crystal & functional & remark & hole barrier [eV] \\
\hline
ErSi/3C-SiC(110) Schottky contact & ML-r2SCAN with HSE06 band edges & this method failed a lab check; 4f levels left out & 1.5 \\
Nb$_{3}$Ir/GaSb(110) Schottky contact & ML-r2SCAN with HSE06 band edges & this method failed a lab check & 0.2 \\
PdGa$_{5}$/AlGaSb$_{2}$(001) Schottky contact & ML-r2SCAN with HSE06 band edges & this method failed a lab check & 0.3 \\
TiZn$_{3}$/In$_{2}$AsP(001) Schottky contact & ML-r2SCAN with HSE06 band edges & this method failed a lab check & 0.9 \\
W$_{5}$Si$_{3}$/GaN(0001) Schottky contact & ML-r2SCAN with HSE06 band edges & this method failed a lab check & 2.3 \\
ScNi2Ga on Cd2SeTe(001) & ML-r2SCAN with HSE06 band edges & this method failed a lab check & 1.3 \\
Co$_{2}$Si/β-Ga$_{2}$O$_{3}$(010) Schottky contact & ML-r2SCAN with HSE06 band edges & this method failed a lab check & 3.7 \\
TaB$_{2}$/GaSb(110) Schottky contact & ML-r2SCAN with HSE06 band edges & this method failed a lab check & 0.3 \\
IrSi on GaSb(110) & ML-r2SCAN with HSE06 band edges & this method failed a lab check & 0.2 \\
Hf3Rh5 on GaAs(001) & ML-r2SCAN with HSE06 band edges & this method failed a lab check & 0.6 \\
LaZn$_{5}$/InGaP$_{2}$(001) Schottky contact & ML-r2SCAN with HSE06 band edges & this method failed a lab check & 1.2 \\
TaCr$_{2}$/Ge(111) Schottky contact & ML-r2SCAN with HSE06 band edges & this method failed a lab check & 0.1 \\